Surrogate-model predictions for possibly hypothetical materials:

| compound | space group | case | functional | remark | result |
|---|---|---|---|---|---|
| BaIrZn2Sn | P4/mmm, #123 | - | ML-r2SCAN meta-GGA | - | lowest plasmon frequency 11.9 eV |
| C10H9BrB4S | P-1 | - | ML-r2SCAN+rVV10 shifted to the HSE06 gap | - | Abbe number 14.7 |
| Hg2AlBi | I-42d, #122 | - | ML-r2SCAN+rVV10 | - | E_coh 1.82 eV atom⁻¹ |
| LaPdAgAl2 | P4/nmm | - | ML-r2SCAN meta-GGA | - | C33 121 GPa |
| AlxGa1−xSb (x = 0.125)/InxAl1−xSb (x = 0.4375) interface, pseudomorphic on In0.55Ga0.45As(001) | - | - | ML-HSE06 + SOC | - | predicted Eg(Al0.125Ga0.875Sb) 0.74 eV |
| Hf2MnCu4Si4 | Immm | - | ML-r2SCAN meta-GGA | - | average sound velocity 3.64 km/s |
| PtSnSe | Pca21, #29 | (010) face | ML-r2SCAN meta-GGA | - | mean of the two principal surface stresses (tension positive) 0.41 N/m |
| Au(110)/RbDyS2(0001) junction | - | - | ML-r2SCAN+rVV10 | - | interface dipole (ID) 3.25 eV |
| ScMn2B | P6222, #180 | - | ML-r2SCAN meta-GGA | - | universal anisotropy factor AU 0.131 |
| TiCrAc | C2/m, #12 | - | ML-r2SCAN meta-GGA | - | density of states at the Fermi energy 0.80 per eV per atom |
| CaBi2Ta2O9 | Cmc21 | - | ML-r2SCAN+rVV10 shifted to the HSE06 gap | - | long-wavelength refractive index 2.18 |
| Ca2La2MgTi3O12 | P1 | - | ML-r2SCAN meta-GGA | - | maximum shear piezoelectric charge constant 37 pC/N |
| Ta2Fe4Cu9Pt3 | Cm | - | ML-r2SCAN meta-GGA | - | abs. cross section per particle volume (small sphere in water, 400–700 nm) 12.5 μm²/μm³ |
| Hf10Al2C3N2 | P3m1, #156 | - | ML-r2SCAN meta-GGA | - | Poisson's ratio ν 0.232 |
| HfNiPt2 | Amm2 | - | ML-r2SCAN meta-GGA | - | Fermi-surface rms average of vF 3.59 ×10⁵ m/s |
| Cmcm Fe3Al2Si4(001) on Pnma GeS(100) | - | - | ML-r2SCAN+rVV10 with HSE06 band edges | this method failed a lab check | barrier height ΦBp 0.93 eV |